Estimated by a model fitted to DFT

At the ML-estimated DFT (r2SCAN) level, migration of the Br interstitial in bixbyite Sc$_2$O$_3$ (space group Ia$\bar{3}$) (singly negative) shows a migration barrier of 1.65 eV.

According to ML-estimated hybrid DFT (HSE06), the $\mathrm{Ta_{Hf}}$-$\mathrm{Ti_{Hf}}$ complex in polar orthorhombic HfO$_2$ (space group Pca2$_1$) has a binding energy (positive if they attract) (Ta_Hf(-4) + Ti_Hf(-2) → Ta_Hf–Ti_Hf(-6)) of -0.87 eV.

According to ML-hybrid DFT (HSE06), the $\mathrm{N_{S}}$-$\mathrm{Te_{S}}$ complex in 2H-MoS$_2$ (space group P6$_3$/mmc) has a binding energy (positive if they attract) (N_S(-1) + Te_S(0) → N_S–Te_S(-1)) of 0.21 eV.

According to ML-predicted hybrid DFT (HSE06), migration of the Ca interstitial in zircon-type ZrSiO$_4$ (space group I4$_1$/amd) (doubly positive) has a migration barrier of 0.32 eV.